A fitted model's guesses.

According to ML-r2SCAN+rVV10, Si-B-O-N glass (cation ratio Si:B = 66:34, N/(N+O) = 0.15) (remark: a learned potential made the glass) has a per-atom formation energy of -2.50 eV atom⁻¹.
According to ML-r2SCAN+rVV10, amorphous Mo56Nb27Si17 oxide (remark: a learned potential made the glass) has a per-atom formation energy of -2.50 eV atom⁻¹.
At the ML-r2SCAN+rVV10 level, amorphous Ti59Nb35Zr6 oxide (remark: a learned potential made the glass) shows a per-atom formation energy of -3.14 eV atom⁻¹.
According to ML-r2SCAN+rVV10, Hf$_{0.72}$Si$_{0.11}$Ti$_{0.09}$Al$_{0.08}$O$_{x}$ glass (remark: a learned potential made the glass) has a per-atom formation energy of -3.57 eV atom⁻¹.
According to ML-r2SCAN+rVV10, Al-Si-O-N glass (cation ratio Al:Si = 64:36, N/(N+O) = 0.33) (remark: a learned potential made the glass) has a per-atom formation energy of -2.44 eV atom⁻¹.
At the ML-r2SCAN+rVV10 level, Ta–Si–H glass (7 at.% Ta, 40 at.% Si and 53 at.% H, density 1.890 g/cm³) (remark: a learned potential made the glass) shows a per-atom formation energy of 0.08 eV atom⁻¹.
At the ML-r2SCAN+rVV10 level, Hf–Sn–Te–S glass (37 at.% Hf, 15 at.% Sn, 24 at.% Te and 24 at.% S) (remark: a learned potential made the glass) shows a per-atom formation energy of -0.85 eV atom⁻¹.
At the ML-r2SCAN+rVV10 level, Si-Zr-Al-Ca-O-N glass (cation ratio Si:Zr:Al:Ca = 67:18:9:6, N/(N+O) = 0.79) (remark: a learned potential made the glass) shows a per-atom formation energy of -1.61 eV atom⁻¹.
At the ML-r2SCAN+rVV10 level, amorphous P61H29Ta10 at 1.175 g/cm³ (remark: a learned potential made the glass) shows a per-atom formation energy of -0.05 eV atom⁻¹.
At the ML-r2SCAN+rVV10 level, Si-Ca-O-N glass (cation ratio Si:Ca = 91:9, N/(N+O) = 0.9) (remark: a learned potential made the glass) shows a per-atom formation energy of -1.29 eV atom⁻¹.
According to ML-r2SCAN+rVV10, amorphous P35H33Cu21N11 at 1.851 g/cm³ (remark: a learned potential made the glass) has a per-atom formation energy of -0.09 eV atom⁻¹.
According to ML-r2SCAN+rVV10, amorphous La56Mg44 oxide (remark: a learned potential made the glass) has a per-atom formation energy of -3.31 eV atom⁻¹.